Task: estimate the ML-r2SCAN meta-GGA result for a dilute Ru solute in cubic Sn (No. 227).
Answer: heat of solution from its element 2.07 eV

Q: What does an ML model of a dielectric-dependent hybrid + SOC give for a PbZrO3/K0.5Ag0.5TaO3 heterostructure, coherently strained to (001)-oriented PbSnO3 (remark: this method failed a lab check)?
A: The hole barrier from the first layer into the second is 0.64 eV.

Q: What does ML-r2SCAN meta-GGA give for tetragonal Mo3Y2O12 (No. 113)?
A: The static permittivity is 8.4.

Q: What does ML-r2SCAN+rVV10 give for a film of Zr(0001) on rhombohedral trifluoride-structured AlF3(10−10) (remark: this method failed a lab check)?
A: The work of separation is 1.27 J/m².

Q: What does ML-r2SCAN meta-GGA give for amorphous ZnGaSiOx (Zn:Ga:Si = 51:32:17) (remark: a learned potential made the glass)?
A: The static dielectric constant is 10.4.

Task: estimate the ML-r2SCAN+rVV10 result for monolayer GaSe on Co(0001).
Answer: unrelaxed work of separation 0.81 J/m²

Q: What does ML-r2SCAN+rVV10 give for amorphous S13Ge20Ga54Te13 (remark: a learned potential made the glass)?
A: The density is 5.07 g/cm³.

Task: estimate the ML-r2SCAN+rVV10 with HSE06 band edges result for V(110) [Im-3m] deposited on SnO2(101) [P42/mnm] (remark: this method failed a lab check).
Answer: electron barrier -0.33 eV

Q: What does ML-r2SCAN meta-GGA give for a trigonal Mg8Ir(01-12) slab (No. 164)?
A: The work function is 3.58 eV.

Q: What does ML-r2SCAN meta-GGA give for a tetragonal La3Si2Pd4Au12(1 0 0) slab (No. 139)?
A: The adsorption energy of H by r2SCAN is -0.29 eV.

Task: estimate the ML-r2SCAN meta-GGA result for triclinic Ga2Pd13 (No. 2).
Answer: bulk modulus 175 GPa

Q: What does ML-r2SCAN+rVV10 give for Ca2ZnN2(110) [I4/mmm]/ThO2(110) [Fm-3m] (remark: this method failed a lab check)?
A: The work of separation is 1.27 J/m².